Learned estimates of DFT results for materials that may not exist.

Calculations on FeZn3O4 (space group C2/m) with ML-r2SCAN+U shifted to the HSE06 gap yield a RI at 589 nm of 2.16.

With ML-r2SCAN+rVV10, we obtain for CsSLi (space group P21/m) a pressure coefficient of the band gap dE_g/dP of 140 meV/GPa.